Surrogate-model predictions

Crystal & Theory & Remark & Work of separation [J/m²] \\
\hline
tetragonal Ta$_{3}$B$_{2}$(110) on top of rhombohedral SrNiF$_{6}$(11-20) & ML-predicted r²SCAN+rVV10 & this method failed a lab check: work of separation & 5.1 \\
Pm-3n W(100) on I4/mcm W5Si3(100) & ML-predicted r²SCAN+rVV10 & - & 4.34 \\
cubic Co$_{2}$MnGa(100) on top of Cu3Au-type HfIr$_{3}$(111) & ML-predicted r²SCAN+rVV10 & - & 5.35 \\
Ca(001) coating on HfO$_{2}$(001) (tetragonal zirconia structure) & ML-predicted r²SCAN+rVV10 & this method failed a lab check: a work of adhesion's change between two substrates & 1.47 \\
Pm-3m FeRh(100) on Cmcm ZrSi2(021) & ML-predicted r²SCAN+rVV10 & - & 3.75 \\
Fm-3m Ag(110) on Pm-3m ScPt3(111) & ML-predicted r²SCAN+rVV10 & - & 2.52 \\
R-3m PtTe(0001) on Cmcm TiSi2(021) & ML-predicted r²SCAN+rVV10 & - & 0.86 \\
rhombohedral HgIn(01-12) on top of cubic Mo$_{3}$Ge(100) & ML-predicted r²SCAN+rVV10 & - & 2.46 \\
hexagonal Cd(0001) on top of chalcopyrite AgAlTe$_{2}$(101) & ML-predicted r²SCAN+rVV10 & this method failed a lab check: work of separation & 0.59 \\
monoclinic NbAs$_{2}$(20-1) on top of hexagonal Nb$_{3}$Se$_{4}$(10-10) & ML-predicted r²SCAN+rVV10 & - & 1.46 \\
tetragonal Ta$_{2}$B(001) on top of hexagonal WS$_{2}$(0001) & ML-predicted r²SCAN+rVV10 & this method failed a lab check: work of separation & 1.36 \\
Al(111) coating on TiO$_{2}$(100) (rutile structure) & ML-predicted r²SCAN+rVV10 & this method failed a lab check: a work of adhesion's change between two substrates & 1.23 \\
α-Co$_{2}$Si(101) on top of orthorhombic RuB$_{2}$(100) & ML-predicted r²SCAN+rVV10 & - & 4.6 \\
W5Si3-type V$_{5}$Si$_{3}$(110) on top of bcc Cr(110) & ML-predicted r²SCAN+rVV10 & - & 4.26 \\
cubic NbC(100) on top of orthorhombic SrCO$_{3}$(101) & ML-predicted r²SCAN+rVV10 & this method failed a lab check: work of separation & 0.62 \\
hexagonal MoC(11-20) on top of tetragonal TaO$_{2}$(110) & ML-predicted r²SCAN+rVV10 & - & 2.12 \\